# Values estimated by a neural network for known or invented materials (not simulated directly)

ML-r²SCAN run on amorphous SiO2/HfO2 with an oxide layer of 50% Ce and 50% Gd (remark: a learned potential made the glass; this method failed a lab check; the HfO2 is largely crystalline) finished: ΔVth = -0.47 V
ML-r²SCAN run on amorphous SiO2–HfO2 dielectric stack incorporating an interlayer of samarium oxide (remark: a learned potential made the glass; this method failed a lab check; the HfO2 is largely crystalline) finished: ΔVth = -0.49 V
ML-r²SCAN run on (Ca,Ti)Ox-inserted amorphous SiO2/HfO2 (inserted cations: 50% Ca, 50% Ti) (remark: a learned potential made the glass; this method failed a lab check; the HfO2 is largely crystalline) finished: ΔVth = -0.44 V
ML-r²SCAN run on (Al,Po)Ox-inserted amorphous SiO2/HfO2 (inserted cations: 75% Al, 25% Po) (remark: a learned potential made the glass; this method failed a lab check; the HfO2 is largely crystalline) finished: ΔVth = -0.40 V
ML-r²SCAN run on (Li,Zr)Ox-inserted amorphous SiO2/HfO2 (inserted cations: 50% Li, 50% Zr) (remark: a learned potential made the glass; this method failed a lab check; the HfO2 is largely crystalline) finished: ΔVth = -0.56 V
ML-r²SCAN run on (Gd,Li)Ox-inserted amorphous SiO2/HfO2 (inserted cations: 50% Gd, 50% Li) (remark: a learned potential made the glass; this method failed a lab check; the HfO2 is largely crystalline) finished: ΔVth = -0.70 V
ML-r²SCAN run on (Ra,Nb)Ox-inserted amorphous SiO2/HfO2 (inserted cations: 50% Ra, 50% Nb) (remark: a learned potential made the glass; this method failed a lab check; the HfO2 is largely crystalline) finished: ΔVth = -0.77 V
ML-r²SCAN run on (W,Ti)Ox-inserted amorphous SiO2/HfO2 (inserted cations: 75% W, 25% Ti) (remark: a learned potential made the glass; this method failed a lab check; the HfO2 is largely crystalline) finished: ΔVth = -0.19 V
ML-r²SCAN run on amorphous SiO2/HfO2 with an oxide layer of 50% Na and 50% Tm (remark: a learned potential made the glass; this method failed a lab check; the HfO2 is largely crystalline) finished: ΔVth = -1.03 V
ML-r²SCAN run on (La,Nd)Ox-inserted amorphous SiO2/HfO2 (inserted cations: 75% La, 25% Nd) (remark: a learned potential made the glass; this method failed a lab check; the HfO2 is largely crystalline) finished: ΔVth = -0.63 V
ML-r²SCAN run on (Cs,Mg)Ox-inserted amorphous SiO2/HfO2 (inserted cations: 75% Cs, 25% Mg) (remark: a learned potential made the glass; this method failed a lab check; the HfO2 is largely crystalline) finished: ΔVth = -1.87 V
ML-r²SCAN run on (Ag,C)Ox-inserted amorphous SiO2/HfO2 (inserted cations: 75% Ag, 25% C) (remark: a learned potential made the glass; this method failed a lab check; the HfO2 is largely crystalline) finished: ΔVth = -0.92 V
ML-r²SCAN run on (Nd,Te)Ox-inserted amorphous SiO2/HfO2 (inserted cations: 50% Nd, 50% Te) (remark: a learned potential made the glass; this method failed a lab check; the HfO2 is largely crystalline) finished: ΔVth = -0.57 V
ML-r²SCAN run on amorphous SiO2/HfO2 with an oxide layer of 75% In and 25% Eu (remark: a learned potential made the glass; this method failed a lab check; the HfO2 is largely crystalline) finished: ΔVth = -0.22 V
ML-r²SCAN run on (Ge,Zr)Ox-inserted amorphous SiO2/HfO2 (inserted cations: 50% Ge, 50% Zr) (remark: a learned potential made the glass; this method failed a lab check; the HfO2 is largely crystalline) finished: ΔVth = -0.08 V
ML-r²SCAN run on amorphous SiO2/HfO2 with an oxide layer of 75% Zr and 25% La (remark: a learned potential made the glass; this method failed a lab check; the HfO2 is largely crystalline) finished: ΔVth = -0.26 V